Surrogate-model predictions

Formula & Method & Remark & Work of separation [J/m^2] \\
\hline
delafossite PtCoO₂(01-12) deposited on rhombohedral RbLaSe₂(10-14) & ML-estimated r²SCAN+rVV10 & this method failed a lab check: work of separation & 0.89 \\
C15 LuIr₂(110) deposited on cubic C(100) & ML-estimated r²SCAN+rVV10 & this method failed a lab check: work of separation & 3.96 \\